Properties predicted by machine learning for known or invented materials (not simulated directly).

crystal; space group; functional; result
Y3Mo2In3; Cmcm; ML-DFT-r2SCAN; ωp 2.11 eV
Y3Pd2Au9; Immm; ML-r2SCAN, from the Fermi surface; average plasma frequency 3.94 eV
La8RuPd2Pt; P2/m, No. 10; ML-DFT-r2SCAN; ωp 2.35 eV
AgNb4P2S20; C2/c, No. 15; ML-r2SCAN+rVV10; ωp 0.78 eV
Ti15TaN16S8; P3m1, No. 156; ML-DFT-r2SCAN; ωp 1.76 eV
Fe2Pt2InGa3; Cm, No. 8; ML-DFT-r2SCAN; ωp 4.08 eV
BaCu3Ga2; Cmcm, No. 63; ML-DFT-r2SCAN; ωp 3.35 eV
La2GdMgN; P4/mmm, No. 123; ML-r2SCAN+rVV10; ωp 3.07 eV